Neural-network predictions for known or invented materials (not first-principles results).

ML-DFT (r2SCAN) run on orthorhombic Mg6Pd5Pt (Cmmm) finished: CIELAB lightness = 82.9
ML-DFT (r2SCAN) run on CoNiPd2As2 (Ibam) finished: CIELAB lightness = 75.9
ML-DFT (r2SCAN) run on VCuGa2 (P4/mmm) finished: CIELAB lightness = 75.9
ML-DFT (r2SCAN) run on orthorhombic Hf4Zr4In3 (Immm) finished: CIELAB lightness = 78.2